Within ML-r²SCAN, the Ti2In5/InAs(001) interface is found to have a specific interfacial energy of 0.62 J/m².
Within an ML model of the study of adsorption in HSE06+D4 (starting from r2SCAN+rVV10's structures), the (0 0 1) surface plane of Ho2SiAu2 in I-4m2 is found to have an O* adsorption energy ΔE_ads (hybrid DFT, HSE06+D4) of -1.76 eV.
Mn on Ca's site in CaGa2S4 in Fddd was studied in ML-HSE (remark: further charges may be stable), where its (0/1+) thermodynamic transition level above the valence band edge equals 0.09 eV.
The (1 1 0) surface plane of ZnRb14I14O36 in Pmc2_1 was studied in ML-r²SCAN, where its VBM depth below vacuum equals 4.94 eV.
1L phosphorene contacted by 1T-TaS2 was studied in ML-r2SCAN+rVV10, where its work of separation without relaxation equals 0.31 J/m².
Within ML-RPBE, the (1 1 -3) surface plane of Al2Bi3Se2 in R-3m is found to have a RPBE-calculated adsorption energy E_ads for CO of -0.32 eV.
Within ML-r2SCAN+rVV10, amorphous Hf78Co17Te5 oxide (remark: a learned potential made the glass) is found to have a modulus of elasticity in tension of 136 GPa.
Within ML-HSE, ordered Cs0.5Li0.5PO3 in P2_1/c is found to have an electronic dielectric constant of 2.26.
Within ML-r²SCAN, Si and W on each other's sites in W2Si in I4/mcm (charge: 0) is found to have an energy required to interchange two atoms on nearby lattice sites of 3.14 eV.
Within ML-r2SCAN+rVV10 with HSE06 band edges, v_{Si} in AlSr2SiAs in P2_1/m (remark: further charges may be stable) is found to have a (0/1+) thermodynamic transition level above the valence band edge of 0.51 eV.
The (0 0 1) surface plane of Co2Cr6Se3O21 in P4_2/mnm was studied in an ML model of the study of adsorption in HSE06 (starting from r2SCAN's structures), where its HSE06 adsorption energy of OH equals 0.60 eV.
In2CoSe4 in I-42m was studied in ML-r2SCAN+rVV10, where its hole effective mass mp* equals 1.50 m0.
Within ML-HSE, WGdSr2O6 in C2/m is found to have a predicted band gap of 1.22 eV.
Within ML-HSE, RuLaAc2O6 in P2_1/c is found to have an electronic dielectric constant of 4.67.
the InGaP2(100) [zincblende (110)]/Cu3TaS4(110) heterojunction, lattice match 2 was studied in ML-r2SCAN+rVV10 with HSE06 band edges, where its valence band offset of InGaP2 with respect to Cu3TaS4 equals 0.49 eV.
monolayer SnS2 on Ti3C2Cl2 was studied in ML-r2SCAN+rVV10, where its work of separation without relaxation equals 0.23 J/m².